Estimates, from a fitted model

# ML-estimated compression modulus [GPa]; ML-estimated highest Raman-active frequency [meV]; ML-estimated formation enthalpy [eV/atom]; ML-estimated shear modulus [gigapascals]; ML-estimated Debye temperature Θ_D [K]
Na3TbMgSi2O8: 88 120 -3.0 48.4 514
LuNb4: 135 27 -0.01 30.4 206
RbBa(AlAs)4: 37.2 51 -0.72 23.4 246
Sm1.9Nd0.1Ir2O7: 195 82 -2.3 73 399
SmP3C3NO13F: 38.4 230 -2.2 19.0 353
TlP: 55 37 0.00 24.8 201
ErMnGeO5: 144 100 -2.7 65 452
TaN0.788C0.1391: 342 88 -1.1 199 445
Sc(FeB)2: 159 89 -0.54 104 626
GaSbS4: 20.9 52 -0.47 13.4 219
Sn(MoSe4)2: 22.0 44 -0.34 13.6 173
Co2O3: 236 84 -1.3 113 619
Sn(Ge3S4)2: 28.7 45 -0.36 16.6 234
TaSn3Te4: 32.0 19 -0.33 17.3 166
Ti3Pd4Pb4 (Immm, No. 71): 104 26 -0.40 29.9 193
Tl2PtSO6: 36.6 130 -1.1 15.6 183
RuBr2.68F0.32: 18.1 50 -0.57 9.8 146
Fe0.9Ni0.1: 146 39 -0.01 68 421
Be2V2O7 (C2/c, No. 15): 50 140 -2.6 35.8 495
Tb2SB: 96 66 -1.4 55 335
GaNiO3: 207 80 -1.6 82 542
SiIr2Rh2O9: 258 110 -1.3 88 456
Zn0.9Au0.1: 88 25 -0.11 34.6 269
ErAsO4: 144 110 -2.7 62 440